These calculated values have been blurred a little, so none is exact

| compound | space group | case | theory | result |
|---|---|---|---|---|
| monoclinic hafnium oxide | - | interstitial N complexed with Si replacing Hf | approximate HSE | (5+/3+) CTL above the VBM 0.54 eV |
| alpha-alumina | R-3c, no. 167 | N replacing O complexed with C replacing Al | approximate HSE | complex binding energy (isolated defects minus complex) for neutral pair from neutral constituents 4.98 eV |
| gallium nitride | - | vacant Ga site complexed with Mn replacing Ga | approximate HSE | (-/2-) CTL above the VBM 1.08 eV |